Estimated by a model fitted to DFT

P2/c Lu₂WO₆ (101) deposited on Fm3̄m strontium oxide (100) was studied in estimated r2SCAN+rVV10, where its work of separation (WoS) equals 1.51 J m-2. Within estimated r2SCAN+rVV10, Im-3m W(111) on P63/mmc Tc(0001) is found to have a work of separation (WoS) of 5.12 J m-2. Within estimated r2SCAN+rVV10, Pnma lanthanum scandate (100) deposited on Fddd silver sulfate (011) is found to have a work of separation (WoS) of 1.42 J m-2. P4₂/mnm molybdenum dioxide (100) deposited on P4₂/mnm tin dioxide (101) was studied in estimated r2SCAN+rVV10 (remark: this method failed a lab check: work of separation), where its work of separation (WoS) equals 1.48 J m-2.